Estimates for ideal, clean interfaces

crystal, theory, remark, ideal work of separation [J/m2]
film of MoP(10-11) on NaMgAs(101), estimated r2SCAN+rVV10, this method failed a lab check: work of separation, 1.42
film of PrCd(100) on Hf2Ge(112), estimated r2SCAN+rVV10, -, 2.69
Pm-3m YZn(100) on Cmcm ZrSi(010), estimated r2SCAN+rVV10, -, 2.7
film of Cd(0001) on K2SO4(100), estimated r2SCAN+rVV10, this method failed a lab check: work of separation, 0.29
P-3m1 Ag2F(10-10) on C2/m CoGe(001), estimated r2SCAN+rVV10, -, 2.16
film of Cu3Sn(100) on IrGe(001), estimated r2SCAN+rVV10, -, 2.48
film of BaF2(111) on ZnAl2O4(111), estimated r2SCAN+rVV10, -, 1.57
I4/mmm Pa(101) on P4/mmm SrNb4O6(001), estimated r2SCAN+rVV10, -, 2.5
Pa-3 PdAs2(110) on I41/amd Sn(101), estimated r2SCAN+rVV10, -, 1.51
film of Rh2P(100) on La2Sn2O7(100), estimated r2SCAN+rVV10, this method failed a lab check: work of separation, 1.22
film of Cr(110) on YZn(110), estimated r2SCAN+rVV10, -, 2.9
film of YF3(101) on ThO2(111), estimated r2SCAN+rVV10, -, 1.07
film of Nb(110) on Ta3AlC2(0001), estimated r2SCAN+rVV10, -, 5.36
film of Pb(001) on SiO2(0001) (quartz type), estimated r2SCAN+rVV10, this method failed a lab check: a work of adhesion's change between two substrates, 0.27
Cmcm Pd3Te2(110) on P63/mmc Ti(0001), estimated r2SCAN+rVV10, -, 4.01
film of Hf(10-11) on FePt(100), estimated r2SCAN+rVV10, -, 5.05
film of CuAu(101) on Si-terminated caesium chloride-structured RuSi(111), estimated r2SCAN+rVV10, "this method has passed no lab check, and failed one on pairs that react", 2.74
film of ScSb(100) on Cr3C2(100), estimated r2SCAN+rVV10, -, 2.68
film of LaRh(010) on tetragonal HfO2(001), estimated r2SCAN+rVV10, this method failed a lab check: work of separation, 1.17
film of Ta5Si3(110) on ScPt3(110), estimated r2SCAN+rVV10, -, 4.78
Im-3m Nb(110) on I4/mmm OsAl2(101), estimated r2SCAN+rVV10, this method failed a lab check: work of separation, 3.99
film of WP2(010) on MgSiN2(100), estimated r2SCAN+rVV10, this method failed a lab check: work of separation, 1.69
I4/mmm Rb2HgO2(101) on P42/nmc HfO2(001), estimated r2SCAN+rVV10, -, 0.26
film of AlSb(110) on SrY2O4(100), estimated r2SCAN+rVV10, -, 0.93